Rough figures, taken from calculations and perturbed at random

formula; space group; case; theory; remark; result
zircon-type HfSiO4; -; Al_Si–N_O center; approximate HSE06 hybrid DFT; the host may rearrange around Al_Si–N_O(+2); (3+/2+) charge transition level above the VBM 1.63 eV
4H-SiC; -; Cl_C–Si_C center; approximate HSE06 hybrid DFT; -; binding energy E_b (positive = bound) for Cl_C⁻ + Si_C⁰ → (Cl_C-Si_C)⁻ -0.31 eV
diamond cubic Si; -; Se_Si–Zn_Si center; approximate HSE06 hybrid DFT; -; binding energy E_b (positive = bound) for Se_Si⁺ + Zn_Si⁻ → (Se_Si-Zn_Si)⁰ 2.21 eV
wurtzite ZnO; P63mc; Ga on Zn's site next to a vacancy of Zn; approximate HSE06 hybrid DFT; -; (+/0) charge transition level above the VBM 0.32 eV
θ-Al2O3; -; Hf_Al–V_Al center; approximate HSE06 hybrid DFT; v_Al(-3) may not be converged; binding energy E_b (positive = bound) for Fermi energy at mid-gap 1.74 eV
wurtzite AlN; P6_3mc; S_N–N_i center; approximate HSE06 hybrid DFT; the host may rearrange around S_N–N_i(-2); binding energy E_b (positive = bound) for S_N⁺ + N_i³⁻ → (S_N-N_i)²⁻ 1.83 eV
tetragonal GeO2; -; V_O–V_O center; approximate HSE06 hybrid DFT; -; binding energy E_b (positive = bound) for Fermi energy at mid-gap 0.33 eV
α-quartz SiO2; P3_221; N_O–N_O center; approximate HSE06 hybrid DFT; "the host may rearrange around N_O–N_O(+3); N_O–N_O(+3) may not be converged"; binding energy E_b (positive = bound) for N_O⁺ + N_O⁺ + h⁺ → (N_O-N_O)³⁺ 2.41 eV
m-HfO2; -; H_i–N_i center; approximate HSE06 hybrid DFT; "H_i–N_i can rearrange into a lower defect; N_i can rearrange into a lower defect"; binding energy E_b (positive = bound) for neutral pair from neutral constituents 3.62 eV
2H-WSe2; P63/mmc; Mo on W's site next to N on Se's site; approximate HSE06 hybrid DFT; -; acceptor ionization energy (0/-) 0.82 eV
sinoite (Si2N2O); -; C_N–O_N center; approximate HSE06 hybrid DFT; C_N–O_N(0) has rearranged away from the named sites; (+/0) charge transition level above the VBM 1.46 eV
cubic Y2O3; Ia-3; Ge on Y's site next to interstitial H; approximate HSE06 hybrid DFT; "some electrons of Ge_Y–H_i(-4) may be the host's own; some electrons of Ge_Y(-3) may be the host's own"; binding energy E_b (positive = bound) for Ge_Y³⁻ + H_i⁻ → (Ge_Y-H_i)⁴⁻ -0.86 eV
bixbyite In2O3; Ia-3; Mg_In–Mo_In center; approximate HSE06 hybrid DFT; -; binding energy E_b (positive = bound) for Mg_In⁻ + Mo_In²⁺ → (Mg_In-Mo_In)⁺ 1.04 eV
orthorhombic NiSi; -; V_Ni-mediated Au_Ni diffusion; approximate r2SCAN meta-GGA; -; migration barrier along [0 1 0] 2.62 eV
β-Ga2O3; C2/m; Hf_Ga–V_O center; approximate HSE06 hybrid DFT; Hf_Ga–v_O(+3) has rearranged away from the named sites; (3+/+) charge transition level above the VBM 2.03 eV
sphalerite ZnSe; -; V_Zn; approximate HSE06 hybrid DFT; -; (-/2-) charge transition level above the VBM 1.09 eV